These calculated values have been blurred a little, so none is exact.

For a system consisting of W migration by the vacancy mechanism in TiC (Fm-3m, rock-salt, on Ti's site, paired with a vacancy of Ti) (remark: The C atoms round a vacancy of Ti can bond to each other in many ways, of which a search meets only some), the approximate r2SCAN maximum saddle-point energy of jumps in which the solute moves is about 5.85 eV.
For vacancy-assisted diffusion of substitutional nitrogen on arsenic sites in aluminium arsenide (singly negative), the maximum saddle-point energy of jumps in which the solute moves expected from approximate r2SCAN is 2.0 eV.
The approximate r2SCAN maximum saddle-point energy of jumps in which the solute moves for Cl migration by the vacancy mechanism in ZnSe (F-43m, zinc-blende, on Se's site, paired with a vacancy of Se, charge +3) (remark: The guest and the vacancy have formal charges of one sign, so they may repel, and be kept together only by the definition) is about 1.39 eV.
The maximum saddle-point energy of jumps in which the solute moves that approximate r2SCAN assigns to C migration by the vacancy mechanism in SrTiO3 (I4/mcm, tetragonal, on O's site, paired with a vacancy of O, charge 0) is 2.49 eV.
Our approximate HSE06 estimate of the maximum saddle-point energy of jumps in which the solute moves for vacancy-assisted diffusion of substitutional selenium on sulfur sites in zincblende zinc monosulfide (doubly positive) is 1.3 eV.
If approximate r2SCAN is used for As migration by the vacancy mechanism in CdTe (F-43m, zinc-blende, on Te's site, paired with a vacancy of Te, charge +1), the resulting maximum saddle-point energy of jumps in which the solute moves is 1.82 eV.
Evaluating the maximum saddle-point energy of jumps in which the solute moves for vacancy-assisted diffusion of substitutional zirconium on aluminum sites in aluminium with approximate r2SCAN gives about 1.30 eV.
The maximum saddle-point energy of jumps in which the solute moves obtained with approximate r2SCAN for vacancy-assisted diffusion of substitutional tungsten on hafnium sites in monoclinic hafnium(IV) oxide (doubly negative) (remark: The r2SCAN search in the smaller supercell gave a path whose top lies 0.2 eV above this path's highest saddle in that same cell) is 3.18 eV.
If approximate r2SCAN is used for vacancy-assisted diffusion of substitutional copper on zinc sites in zinc monoselenide (triply negative) (remark: The guest and the vacancy have formal charges of one sign, so they may repel, and be kept together only by the definition), the resulting maximum saddle-point energy of jumps in which the solute moves is about 0.9 eV.
The maximum saddle-point energy of jumps in which the solute moves that approximate r2SCAN assigns to vacancy-assisted diffusion of substitutional copper on zinc sites in zinc monoselenide (doubly negative, unpaired electrons: 1) is about 0.68 eV.
Result for vacancy-assisted diffusion of substitutional tungsten on titanium sites in rutile titanium(IV) oxide (doubly negative), approximate r2SCAN level, maximum saddle-point energy of jumps in which the solute moves: 1.87 eV.
For vacancy-assisted diffusion of substitutional nickel on beryllium sites in wurtzite beryllium monoxide (doubly negative, unpaired electrons: 2), the maximum saddle-point energy of jumps in which the solute moves expected from approximate r2SCAN is about 1.1 eV.
Evaluating the maximum saddle-point energy of jumps in which the solute moves for vacancy-assisted diffusion of substitutional calcium on gallium sites in β-gallium sesquioxide (net charge -4) (remark: The guest and the vacancy have formal charges of one sign, so they may repel, and be kept together only by the definition; In r2SCAN a form with the empty site further from the guest, or the host further rearranged, lies up to 0.5 eV below the lowest compact form; The r2SCAN search in 90 sites also met a path whose top is at only about 1.8 eV) with approximate HSE06 gives about 1.89 eV.
Applied to Ti migration by the vacancy mechanism in ZnS (F-43m, zinc-blende, on Zn's site, paired with a vacancy of Zn, charge 0), approximate r2SCAN gives the maximum saddle-point energy of jumps in which the solute moves as about 0.39 eV.
Next is vacancy-assisted diffusion of substitutional indium on iridium sites in iridium, where approximate r2SCAN puts the maximum saddle-point energy of jumps in which the solute moves at 0.49 eV.
